Estimates, from a fitted model

# ML-estimated Poisson's ratio; ML-estimated shear modulus [GPa]; ML-estimated volume per atom [Å³/atom]; ML-estimated bulk modulus [GPa]; ML-estimated nanoindentation hardness [HV]
Ba1 Ge1 Ti1 Zr1 is 0.27 27.5 25.3 46.8 410
C1 In2 O4 is 0.36 34.2 12.48 111 512
C2 Cs1 K1 Pd1 is 0.33 13.2 26.9 30.4 230
Cu2Al0.3Si0.7Se3 is 0.31 27.1 20.8 73 310
Au1 Sb4 is 0.31 21.7 27.8 56 220
Al23 Ni54 Sc23 is 0.31 60 13.77 136 610
Li2 Mg1 Si1 is 0.19 35.5 16.83 41.9 330
Al2 Ba1 O7 Sm2 is 0.24 99 12.22 157 1200
Mn9 N10 Sr4 Zn2 is 0.27 55 13.96 99 763